# ML estimates for possibly hypothetical materials

Calculations on crystalline Ir3Ni on amorphous ZrO2 with ML-DFT (r2SCAN) (remark: a learned potential made the glass) yield a W_sep (unrelaxed) of 1.50 J m-2.
With ML-r2SCAN and r2SCAN+rVV10, we obtain for YInSe3 (space group Ama2) a high-frequency relative permittivity of 6.08.
With ML-hybrid DFT (HSE06), we obtain for F on O's site in ZrSiO4 (space group I41/amd) (remark: further charges may be stable) an E(+/0) - E_VBM of 5.37 eV.
With ML-r2SCAN+rVV10 with HSE06 band edges, we obtain for Hf(0001)/AlN(0001)B, coincidence cell 2 (remark: this method failed a lab check) a barrier height ΦBn of 1.46 eV.
With ML-DFT (r2SCAN), we obtain for monoclinic sodium manganese titanium sulfide (Na2MnTiS4) (space group P2/m, no. 10) a K0 of 54 GPa.
Calculations on monolayer h-BN on Nb2CS2 with ML-r2SCAN+rVV10 with HSE06 band edges (remark: this method failed a lab check) yield a barrier height ΦBn of 3.98 eV.
With ML-HSEsol, we obtain for MgBeSi2P4 (space group Pc) (remark: without LO-TO splitting) a highest Γ-point phonon frequency of 552 cm⁻¹.
With ML-r2SCAN with HSE06 band edges, we obtain for N on O's site in LaKO2 (space group P63/mmc) (in the growth that favours it most) (remark: further charges may be stable) a defect formation energy E^f for a mid-gap Fermi level of 1.57 eV.
Calculations on monoclinic beryllium indium tin phosphide (Be8InSn7P16) (space group C2/c, no. 15) with ML-r2SCANh yield an E_f of -0.28 eV atom⁻¹.
With ML-r2SCAN+rVV10, we obtain for a LaFeO3(100)/trigonal SiO2(01-11) stack (remark: this method failed a lab check) an interface separation energy of 2.19 J m-2.
Calculations on the (31-1) facet of monoclinic tin sesquiselenide (Sn2Se3) (space group Cc, no. 9) with ML-r2SCAN+rVV10 yield a surface energy γ of 0.28 J m-2.
With ML-r2SCAN+rVV10, we obtain for amorphous Nb72W16Ti12 oxide (remark: a learned potential made the glass) an E of 57 GPa.
Calculations on the (10-10) facet of trigonal magnesium indium oxide (MgIn2O4) (space group P-3, no. 147) with ML-DFT (r2SCAN) yield a VBM depth below vacuum of 6.06 eV.
Calculations on tetragonal praseodymium orthovanadate (space group I4_1/amd, no. 141) with ML-r2SCAN, quasi-harmonic to first order yield an αV/3 at 300 K (r2SCAN) of 3.3 10⁻⁶/K.
With ML-DFT (r2SCAN), we obtain for triclinic La4ScSn4Ru4Au3 (space group P1, no. 1) a K0 of 95 GPa.
Calculations on orthorhombic Ba-Al-Ga compound Ba6Al5Ga (space group Cmmm, no. 65) with ML-DFT (r2SCAN) yield a K0 of 25.3 GPa.